orthorhombic Ba2SrCl6 [#71] by ML-DFT-r2SCAN -> B 34 GPa
monoclinic ordered Sr0.5Ba0.5O2 [#12] by ML-DFT-r2SCAN -> B 72 GPa
tetragonal V14RuCu [#123] by ML-DFT-r2SCAN -> B 190 GPa
triclinic Ba2VGeB6Ir9 [#1] by ML-DFT-r2SCAN -> B 177 GPa
trigonal CaCuMgF6 [#163] by ML-DFT-r2SCAN -> B 77 GPa
tetragonal Ta5Pd4P4 [#87] by ML-DFT-r2SCAN -> B 220 GPa
rhombohedral Sc3CuAl3Au2 [#166] by ML-DFT-r2SCAN -> B 110 GPa
monoclinic ordered MgSiAs1.5P0.5 [#5] by ML-DFT-r2SCAN -> B 68 GPa
cubic Mg3AsN [#221] by ML-DFT-r2SCAN -> B 96 GPa
monoclinic Y3Cu4MnTe8 [#12] by ML-DFT-r2SCAN -> B 47 GPa
tetragonal Ag2MgSnSe4 [#82] by ML-r2SCAN+rVV10 -> B 51 GPa
orthorhombic SrYIrPt [#38] by ML-DFT-r2SCAN -> B 80 GPa
trigonal BiLiV2O8 [#164] by ML-r2SCAN+U -> B 52 GPa
orthorhombic Ba3Pd2In9 [#71] by ML-DFT-r2SCAN -> B 46 GPa
tetragonal WPt2Zn [#123] by ML-DFT-r2SCAN -> B 243 GPa
ScZrPt2SnBi [P-4m2] by ML-DFT-r2SCAN -> B 125 GPa
tetragonal K2SrP2O7 [#139] by ML-DFT-r2SCAN -> B 53 GPa
triclinic ordered Lu3CuSiSe3.5S3.5 [#2] by ML-DFT-r2SCAN -> B 58 GPa
Zn2(PSe4)F [C2/c] by ML-DFT-r2SCAN -> B 30 GPa
orthorhombic MgAl2C2 [#58] by ML-DFT-r2SCAN -> B 144 GPa
Ba12Pt5Ag [C2/m] by ML-DFT-r2SCAN -> B 14 GPa
orthorhombic SrMgPdZn2 [#44] by ML-DFT-r2SCAN -> B 55 GPa
tetragonal Ti13Co3CuSn3 [#139] by ML-DFT-r2SCAN -> B 125 GPa
orthorhombic ordered SrIn0.25Ga0.75 [#25] by ML-DFT-r2SCAN -> B 30 GPa